A fitted model's guesses for real and hypothetical materials.

Q: What does ML-DFT-r2SCAN give for a neutral C vacancy defect (Vac_C) in TaTi2C (tantalum titanium carbide) (space group C2221, no. 20) (C-rich)?
A: The formation enthalpy is 2.97 eV.